1. MgS (magnesium monosulfide) (P6_3mc, #186), S(Mg) defect: ML-HSE06 (remark: further charges may be stable) donor level (0/+1) above Ev 1.20 eV